## CoPO4 (space group I41md), at 300 K
ML-r²SCAN+U results
isotopically pure lattice thermal conductivity: 29.2 W m-1 K-1

## melt-quenched amorphous germanium-antimony-tellurium (39 at.% Ge, 11 at.% Sb and 50 at.% Te)
an ML model of a learned potential results
dens.: 5.60 g cm⁻³

## ordered Cd₀.₂₅Zn₀.₇₅S (space group P-43m), substitutional In on the Cd site (In_{Cd})
ML-HSE06 results
remark: further charges may be stable
donor level (+/0) above E_v: 2.91 eV

## In₀.₁₈₇₅Ga₀.₈₁₂₅As₀.₆₂₅P₀.₁₂₅Sb₀.₂₅/InP heterojunction on InP(001)
ML-HSE06+SOC results
remark: this method failed a lab check
VBO (In₀.₁₈₇₅Ga₀.₈₁₂₅As₀.₆₂₅P₀.₁₂₅Sb₀.₂₅ − InP): 0.68 eV

## GeF₂ (germanium difluoride) (space group P4₂/mnm)
ML-r²SCAN results
estimated bandgap energy: 3.37 eV

## La₂Tm₅Te₁₀Au₂S₂ (space group Pmma)
ML-r²SCAN+rVV10 results
remark: 4f levels left out
estimated bandgap energy: 0.00 eV

## amorphous P₀.₈Sc₀.₂O₂.₃–GaN interface
ML-r²SCAN with hybrid band edges results
remark: a learned potential made the glass; this method failed a lab check
electron injection barrier: 4.56 eV

## β-Al₀.₂₅In₀.₂₅Ga₁.₅O₃/β-AlGaO₃ heterojunction on β-AlIn₀.₂₅Ga₀.₇₅O₃(001)
an ML model of a dielectric-dependent hybrid+SOC results
remark: this method failed a lab check
CBO (β-AlGaO₃ − β-Al₀.₂₅In₀.₂₅Ga₁.₅O₃): 0.93 eV

## Pd₈Rh₂Sb (100) (space group C2/m)
ML-r²SCAN results
workfunction: 4.76 eV

## CrY electrode on amorphous ZrO₂
ML-r²SCAN results
remark: a learned potential made the glass; this method failed a lab check
WF_eff: 3.56 eV

## Tl₃PbBi (100) (space group C2/m)
ML-r²SCAN results
surface energy: 0.27 J m⁻²

## Sc₂ZrCo₃ (01-12) (space group P-3m1)
ML-r²SCAN results
workfunction: 3.84 eV